Surrogate-model predictions

surrogate r2SCAN+rVV10 predicts that Cr3C(011) [Pnma] on Zr(10-10) [P63/mmc] has an interface separation energy of 4.49 J/m².

surrogate r2SCAN+rVV10 gives Pmn21 Cu3AsS4(010) on Pna21 ZnSiN2(100) an interface separation energy of 1.23 J/m².

surrogate r2SCAN+rVV10 gives LaRu2(110) [Fd-3m] on GaSb(110) [F-43m] (remark: this method failed a lab check: work of separation) an interface separation energy of 2.32 J/m².

surrogate r2SCAN+rVV10 predicts that HfMo2(100) [Fd-3m] on Mo3Ge(100) [Pm-3n] has an interface separation energy of 5.15 J/m².

surrogate r2SCAN+rVV10 gives NdGa2(0001) [P6/mmm] on CrO2(100) [P42/mnm] an interface separation energy of 3.58 J/m².

surrogate r2SCAN+rVV10 gives VNi3(001) [I4/mmm] on Al(100) [Fm-3m] an interface separation energy of 4.46 J/m².

surrogate r2SCAN+rVV10 gives SrBi2O4(100) [C2/m] on Ba2SnO4(001) [I4/mmm] an interface separation energy of 0.35 J/m².

surrogate r2SCAN+rVV10 gives Nb(110) [Im-3m] on KHoS2(10-14) [R-3m] (remark: this method failed a lab check: work of separation) an interface separation energy of 1.59 J/m².

surrogate r2SCAN+rVV10 predicts that Pm-3m ThRh3(100) on Fm-3m LaH2(111) has an interface separation energy of 3.52 J/m².

surrogate r2SCAN+rVV10 gives Pnma Cr3C2(100) on Pm-3m Ti3AlN(100) an interface separation energy of 4.56 J/m².

surrogate r2SCAN+rVV10 gives Ru(0001) [P63/mmc] on KErS2(10-11) [R-3m] (remark: this method failed a lab check: work of separation) an interface separation energy of 1.34 J/m².

surrogate r2SCAN+rVV10 gives CoSn(10-10) [P6/mmm] on SnSe(010) [Cmcm] (remark: this method failed a lab check: work of separation) an interface separation energy of 1.08 J/m².

surrogate r2SCAN+rVV10 predicts that the interface between Mo(110) and N-terminated antiperovskite-structured Ti3AlN(001) (remark: this method has passed no lab check, and failed one on pairs that react) has a work of interfacial separation per unit area of 3.8 J/m².

surrogate r2SCAN+rVV10 predicts that Ti5Si3(0001) [P63/mcm] on K(100) [Im-3m] has an interface separation energy of 0.94 J/m².

surrogate r2SCAN+rVV10 gives Pna21 BiInO3(100) on P21/c As2S3(010) an interface separation energy of 0.59 J/m².

surrogate r2SCAN+rVV10 gives Pd4S(100) [P-421c] on Cr(110) [Im-3m] an interface separation energy of 3.96 J/m².